Ni(AsF6)2 (space group P-1) by ML-r²SCAN+U+rVV10 => bulk modulus B 30 GPa